GaSnO2 in R-3m by ML-r2SCAN meta-GGA → L* value 86